Surrogate-model predictions

Fm-3m LaS(100) on Im-3m Na(110); surrogate r²SCAN+rVV10; ideal work of separation (W_sep) 0.4 J/m²
tetragonal Hf3Ge(100)/D03 LaMg3(100) stack; surrogate r²SCAN+rVV10; ideal work of separation (W_sep) 2.5 J/m²
monoclinic Sr2Ru3O10(100)/cubic C(110) stack; surrogate r²SCAN+rVV10 (remark: this method failed a lab check: work of separation); ideal work of separation (W_sep) 0.51 J/m²
P42/mnm RuO2(100) on R-3m Bi(01-12); surrogate r²SCAN+rVV10; ideal work of separation (W_sep) 0.97 J/m²
hexagonal HfB2(10-11)/orthorhombic Rh2S3(010) stack; surrogate r²SCAN+rVV10 (remark: this method failed a lab check: work of separation); ideal work of separation (W_sep) 2.56 J/m²
Ir(111)/Nb-terminated Nb2AlC(0001) (211 MAX type) interface; surrogate r²SCAN+rVV10 (remark: this method has passed no lab check, and failed one on pairs that react); separation work 6.22 J/m²
hexagonal Ta4AlC3(0001)/orthorhombic CaSnO3(100) stack; surrogate r²SCAN+rVV10 (remark: this method failed a lab check: work of separation); ideal work of separation (W_sep) 3.45 J/m²
face-centered cubic Th(110)/tetragonal Ti5Se4(100) stack; surrogate r²SCAN+rVV10; ideal work of separation (W_sep) 1.94 J/m²
hexagonal LaCu2(10-10)/tetragonal FePd(101) stack; surrogate r²SCAN+rVV10; ideal work of separation (W_sep) 2.98 J/m²
K(110)/HfSiO4(101) (zircon type) interface; surrogate r²SCAN+rVV10 (remark: this method failed a lab check: a work of adhesion's change between two substrates); separation work 0.92 J/m²
hexagonal La10Si8O3(10-10)/tetragonal CoPt(101) stack; surrogate r²SCAN+rVV10; ideal work of separation (W_sep) 3.12 J/m²
hexagonal Sc2O2S(0001)/trigonal Pd3P2S8(0001) stack; surrogate r²SCAN+rVV10; ideal work of separation (W_sep) 0.14 J/m²
wolframite-type InNbO4(010)/SiO2(001) (P41212) stack; surrogate r²SCAN+rVV10; ideal work of separation (W_sep) 2.72 J/m²
cubic SrN2O6(110)/orthorhombic perovskite NdRhO3(100) stack; surrogate r²SCAN+rVV10; ideal work of separation (W_sep) 0.93 J/m²
RuAl(110)/SiC(110) (zinc blende structure) interface; surrogate r²SCAN+rVV10 (remark: this method failed its lab check); separation work 3.71 J/m²
Sc(0001)/HfN(001) (rock salt type) interface; surrogate r²SCAN+rVV10 (remark: this method has passed no lab check, and failed one on pairs that react); separation work 2.85 J/m²